Estimated by a model fitted to DFT

With estimated r2SCAN+rVV10, we obtain for Pnma ZrPtGe(101) on C2/m HgCdO2(11-1) (remark: this method failed a lab check: work of separation) a work of separation of 2.82 J m⁻².
Calculations on hexagonal MnAs(10-10) grown on orthorhombic Sb2S3(100) with estimated r2SCAN+rVV10 (remark: this method failed a lab check: work of separation) yield a work of separation of 0.61 J m⁻².
With estimated r2SCAN+rVV10, we obtain for F-43m GaP(110) on C2/c CaGa4O7(110) a work of separation of 1.48 J m⁻².
With estimated r2SCAN+rVV10, we obtain for tetragonal PaAs2(001) grown on orthorhombic NiGe(001) a work of separation of 1.35 J m⁻².
With estimated r2SCAN+rVV10, we obtain for Pmn21 TaIrTe4(001) on Fm-3m Pd(111) a work of separation of 1.75 J m⁻².
Calculations on cubic BaSnO3(100) grown on tetragonal Ca4As2O(001) with estimated r2SCAN+rVV10 yield a work of separation of 1.71 J m⁻².
With estimated r2SCAN+rVV10, we obtain for L12 VRh3(100) grown on antifluorite Be2C(111) (remark: this method failed a lab check: work of separation) a work of separation of 2.99 J m⁻².
Calculations on sulvanite-type Cu3TaTe4(110) grown on half-Heusler ZrCoBi(110) with estimated r2SCAN+rVV10 yield a work of separation of 1.18 J m⁻².
Calculations on cubic Laves phase NdMg2(111) grown on cubic FeSi(110) with estimated r2SCAN+rVV10 (remark: this method failed a lab check: work of separation) yield a work of separation of 3 J m⁻².
With estimated r2SCAN+rVV10, we obtain for rhombohedral As(0001) grown on hexagonal LiO(10-10) (remark: this method failed a lab check: work of separation) a work of separation of 0.3 J m⁻².
With estimated r2SCAN+rVV10, we obtain for rhombohedral AlF3(0001) grown on orthorhombic SrCaGe(001) a work of separation of 1.62 J m⁻².
Calculations on I4/mcm Cr5B3(101) on I4/mcm Mo2B(001) with estimated r2SCAN+rVV10 yield a work of separation of 6.24 J m⁻².
Calculations on Imm2 Cu2SnTe3(101) on Cmce Ga(001) with estimated r2SCAN+rVV10 yield a work of separation of 0.97 J m⁻².
With estimated r2SCAN+rVV10, we obtain for cubic NdSe(100) grown on tetragonal BaNb4O6(100) a work of separation of 2.26 J m⁻².
With estimated r2SCAN+rVV10, we obtain for cubic NiAl(111) grown on monoclinic Ni5Ge3(100) a work of separation of 3.66 J m⁻².
With estimated r2SCAN+rVV10, we obtain for cubic BaO(100) grown on cubic KCl(100) a work of separation of 0.25 J m⁻².
Calculations on trigonal Pd3P2S8(0001) grown on trigonal CaZn2P2(0001) with estimated r2SCAN+rVV10 yield a work of separation of 0.17 J m⁻².
With estimated r2SCAN+rVV10, we obtain for cubic HoTl(100) grown on rhombohedral RbLaO2(10-14) (remark: this method failed a lab check: work of separation) a work of separation of 1.56 J m⁻².
With estimated r2SCAN+rVV10, we obtain for Pm-3m YbIn(110) on Pm-3m TlCl(100) (remark: this method failed a lab check: work of separation) a work of separation of 0.77 J m⁻².
Calculations on body-centered tetragonal Pa(110) grown on tetragonal Cu2ZnGeSe4(101) with estimated r2SCAN+rVV10 (remark: this method failed a lab check: work of separation) yield a work of separation of 3.15 J m⁻².
Calculations on Ta(110) on top of ZrO2(111) (baddeleyite type) with estimated r2SCAN+rVV10 (remark: this method failed a lab check: a work of adhesion's change between two substrates) yield a work of separation of 2.31 J m⁻².
Calculations on P2/c InTaO4(110) on F-43m TiPtGe(110) with estimated r2SCAN+rVV10 yield a work of separation of 2.11 J m⁻².
Calculations on I4/mmm Pt2Si(100) on Pnma Sb2Se3(100) with estimated r2SCAN+rVV10 (remark: this method failed a lab check: work of separation) yield a work of separation of 0.96 J m⁻².
With estimated r2SCAN+rVV10, we obtain for tetragonal Mo5Si3(110) grown on cubic ZrC(100) a work of separation of 3.46 J m⁻².
Calculations on tetragonal SrGa4(112) grown on cubic GaSb(100) with estimated r2SCAN+rVV10 (remark: this method failed a lab check: work of separation) yield a work of separation of 1.21 J m⁻².
Calculations on face-centered cubic Pt(100) grown on orthorhombic PbO(100) with estimated r2SCAN+rVV10 (remark: this method failed a lab check: work of separation) yield a work of separation of 1.29 J m⁻².
With estimated r2SCAN+rVV10, we obtain for Mg(0001) on top of δ-MoN-structured MoN(10−11) (remark: this method has passed no lab check, and failed one on pairs that react) a work of separation of 2.39 J m⁻².
With estimated r2SCAN+rVV10, we obtain for orthorhombic PtSi(011) grown on orthorhombic Ge2ON2(100) (remark: this method failed a lab check: work of separation) a work of separation of 2.6 J m⁻².
Calculations on TiAl3-type NbGa3(001) grown on tetragonal LaCuOSe(102) with estimated r2SCAN+rVV10 (remark: this method failed a lab check: work of separation) yield a work of separation of 1.16 J m⁻².
Calculations on RuAl(110) on top of rock salt-structured NbC(001) with estimated r2SCAN+rVV10 (remark: this method has passed no lab check, and failed one on pairs that react) yield a work of separation of 2.98 J m⁻².
With estimated r2SCAN+rVV10, we obtain for rhombohedral Zr3O(10-11) grown on tetragonal Ba2OTe(001) (remark: this method failed a lab check: work of separation) a work of separation of 1 J m⁻².
With estimated r2SCAN+rVV10, we obtain for orthorhombic SrN6(001) grown on γ-Li3PO4(101) a work of separation of 0.77 J m⁻².